Formula; Symmetry; Theory; Result
BiUCd2O6; R3; ML-r²SCAN; heat of formation with spin-orbit effects included -2.0 eV per atom
Sn3Pt2Pd2Ca2; I-4m2; ML-r²SCAN; compressional wave velocity 3.7 km/s